Predictions of a model fitted to DFT for possibly hypothetical materials (not first-principles results):

Task: estimate the ML-r2SCAN+rVV10 result for AuBiPb₂Te₂Si₃ (No. 59) (remark: without LO-TO splitting).
Answer: top optical phonon 366 cm-1

Q: What does ML-HSEsol give for HfBa₂S₄ (No. 55) (remark: without LO-TO splitting)?
A: The top optical phonon is 337 cm-1.

Task: estimate the ML-r2SCAN+rVV10 result for ZnMg₄Se₅ (No. 8) (remark: without LO-TO splitting).
Answer: top optical phonon 317 cm-1

Task: estimate the ML-r2SCAN+U+rVV10 result for WVO₅ (No. 85) (remark: without LO-TO splitting).
Answer: top optical phonon 1025 cm-1